Values estimated by a neural network for possibly hypothetical materials (not calculations)

Hg-doped Ta at 750 K
functional: ML-r²SCAN
intergranular segregation free energy: -0.5 eV